BaAlSnBi in Pmmm by ML-r²SCAN+rVV10 → predicted band gap 0.0 eV
Sn₆In₆SbAs₁₁ in P1 by ML-r²SCAN+rVV10 → predicted band gap 0.0 eV
magnesium tin iodide Mg₂SnI₆ in P-31m by ML-r²SCAN+rVV10 → predicted band gap 2.8 eV
lanthanum chromium oxide LaCrO₄ in I4₁/amd by ML-r²SCAN → predicted band gap 0.2 eV
Ba6La2Al4O15 in Cmc21 by ML-r²SCAN → predicted band gap 4.4 eV
calcium gold antimonide Ca₃Au₉Sb₂ in Immm by ML-r²SCAN → predicted band gap 0.0 eV
Mg₄Ag₅BiPt₂ intermetallic in P6₃mc by ML-r²SCAN → predicted band gap 0.0 eV
cesium sodium potassium iodide CsNaK₂I₄ in P2/m by ML-r²SCAN+rVV10 → predicted band gap 4.3 eV